formula; symmetry; case; functional; result
Rb2Hf4O9; C2/m; at 300 K; ML-r2SCAN; Γ_4ph as a percentage of Γ_total for heat-carrying phonons 6.8
Al0.125Ga0.875As/ZnTe on GaP0.25Sb0.75(001); -; -; ML-HSE06 + spin-orbit coupling; predicted band gap Eg of ZnTe 1.92 eV